Crystal	Space group	System	Theory	Result
NbMn2S6	C2/m, no. 12	-	ML-r²SCAN+rVV10	mean atomic volume 19 Å³/atom
ordered Mg0.5Zn0.5Se	P-4m2, no. 115	T = 300 K	ML-DFT (r2SCAN)	median free path of the heat carriers 101 nm